Machine-learning estimates, not calculations

monoclinic HfO2, nearest-neighbour pair of an extra Li atom between lattice sites and a single Si atom replacing Hf
functional: ML-estimated HSE06
binding energy with pair and constituents neutral: 1.8 eV